formula  method  remark  valence-band edge of In0.8125Ga0.1875As above that of Hg0.5Mg0.5S0.625Te0.375 [eV]
InGaAs (81.25% In)/Hg0.5Mg0.5S0.625Te0.375 heterostructure, (001) orientation, at the in-plane lattice constant of InP  ML-HSE06 + SOC  this method failed a lab check  0.45